Surrogate-model predictions

Calculations on ZnAl2S4(110) (Fd-3m) on top of CrSBr(001) (Pmmn) with ML-estimated r2SCAN+rVV10 yield a work of separation per unit area of 0.2 J/m^2.

Calculations on Cmcm NbB(001) on P-4m2 Si3Ge(112) [diamond structure (110)] with ML-estimated r2SCAN+rVV10 (remark: this method failed a lab check: work of separation) yield a work of separation per unit area of 3.21 J/m^2.

Calculations on PdSb2(100) (Pa-3) on top of NbRh3(111) (Pm-3m) with ML-estimated r2SCAN+rVV10 yield a work of separation per unit area of 2.69 J/m^2.

Calculations on TaAs(101) (I4_1md) on top of RbCaF3(110) (Pm-3m) with ML-estimated r2SCAN+rVV10 (remark: this method failed a lab check: work of separation) yield a work of separation per unit area of 1.04 J/m^2.

With ML-estimated r2SCAN+rVV10, we obtain for NbP(001) (I4_1md) on top of BeTe(100) (F-43m) (remark: this method failed a lab check: work of separation) a work of separation per unit area of 2.11 J/m^2.

Calculations on I4/m Ti4O5(101) on P63/m Nb3S4(10-10) with ML-estimated r2SCAN+rVV10 yield a work of separation per unit area of 2.19 J/m^2.

Calculations on I-43d Y2C3(110) on Fm-3m LiI(110) with ML-estimated r2SCAN+rVV10 (remark: this method failed a lab check: work of separation) yield a work of separation per unit area of 0.83 J/m^2.

Calculations on ZrIr3(100) (Pm-3m) on top of La2O3(0001) (P-3m1) with ML-estimated r2SCAN+rVV10 (remark: this method failed a lab check: work of separation) yield a work of separation per unit area of 1.69 J/m^2.